The (100) surface plane of tetragonal Zr3PbO8 (P4/nbm) was studied in ML-r2SCAN, where its ionization energy equals 6.89 eV.
Within ML-r2SCAN, the (101) surface plane of tetragonal SnTm2S (I4_1/amd) is found to have a WF of 3.47 eV.